Surrogate-model predictions

[ML-estimated r²SCAN+rVV10] orthorhombic MoO₃(100)/orthorhombic InS(100): ideal work of separation = 0.25 J m⁻²
[ML-estimated r²SCAN+rVV10] hexagonal MoP(10-10)/face-centered cubic Al(110): ideal work of separation = 2.06 J m⁻²
[ML-estimated r²SCAN+rVV10] orthorhombic TiSi(110)/monoclinic Cu₂SiS₃(010) (remark: this method failed a lab check: work of separation): ideal work of separation = 1.42 J m⁻²
[ML-estimated r²SCAN+rVV10] monoclinic Ni₃Sn₄(100)/cubic Fe(111): ideal work of separation = 3.67 J m⁻²
[ML-estimated r²SCAN+rVV10] I41/amd Mo2N(100) on P63/mmc Ti(0001): ideal work of separation = 5 J m⁻²
[ML-estimated r²SCAN+rVV10] P63/mmc Ta2AlC(0001) on Fm-3m Pt(100): ideal work of separation = 6.97 J m⁻²
[ML-estimated r²SCAN+rVV10] F-43m GaSb(111)A on F-43m AlSb(111)A: ideal work of separation = 1.67 J m⁻²
[ML-estimated r²SCAN+rVV10] rhombohedral PdCoO₂(0001)/tetragonal V₃B₂(100): ideal work of separation = 5.56 J m⁻²
[ML-estimated r²SCAN+rVV10] rhombohedral Ti₅Al₂C₃(0001)/cubic GaAs(111)B (remark: this method failed a lab check: work of separation): ideal work of separation = 3.65 J m⁻²
[ML-estimated r²SCAN+rVV10] face-centered cubic Au(111)/orthorhombic Ru₂Si(100): ideal work of separation = 3 J m⁻²
[ML-estimated r²SCAN+rVV10] body-centered cubic Ta(100)/α-Tl(0001): ideal work of separation = 2.25 J m⁻²
[ML-estimated r²SCAN+rVV10] Pnma Ir3Si4(100) on Pnma IrGe(011): ideal work of separation = 3.76 J m⁻²
[ML-estimated r²SCAN+rVV10] tetragonal Mo₂N(001)/orthorhombic SrSi₆N₈(110) (remark: this method failed a lab check: work of separation): ideal work of separation = 2.88 J m⁻²
[ML-estimated r²SCAN+rVV10] cubic PbSe(111)/cubic PbS(111): ideal work of separation = 1.06 J m⁻²
[ML-estimated r²SCAN+rVV10] cubic Na₂Se(111)/orthorhombic Si₂N₂O(100): ideal work of separation = 0.85 J m⁻²
[ML-estimated r²SCAN+rVV10] orthorhombic SiSe₂(010)/cubic SrS(100): ideal work of separation = 0.29 J m⁻²
[ML-estimated r²SCAN+rVV10] I-43d Y2C3(100) on P4/nmm PrOCl(001) (remark: this method failed a lab check: work of separation): ideal work of separation = 0.63 J m⁻²
[ML-estimated r²SCAN+rVV10] body-centered cubic Ta(100)/cubic Li₂Se(110) (remark: this method failed a lab check: work of separation): ideal work of separation = 1.11 J m⁻²
[ML-estimated r²SCAN+rVV10] hexagonal WC(10-10)/tetragonal BaNb₄O₆(001): ideal work of separation = 2.71 J m⁻²
[ML-estimated r²SCAN+rVV10] Al3Sc(111) on LiGaO2(100) (β-NaFeO2 structure) (remark: this method failed a lab check: a work of adhesion's change between two substrates): ideal work of separation = 2.36 J m⁻²
[ML-estimated r²SCAN+rVV10] cubic LuS(100)/C11b TaNi₂(001): ideal work of separation = 2.42 J m⁻²
[ML-estimated r²SCAN+rVV10] cubic YPt₃(110)/orthorhombic CaZrO₃(100) (remark: this method failed a lab check: work of separation): ideal work of separation = 2.31 J m⁻²
[ML-estimated r²SCAN+rVV10] tetragonal Ba₂ZrO₄(001)/defect chalcopyrite ZnIn₂Te₄(100): ideal work of separation = 0.34 J m⁻²
[ML-estimated r²SCAN+rVV10] C-type Lu₂Si₂O₇(110)/orthorhombic P(010): ideal work of separation = 0.3 J m⁻²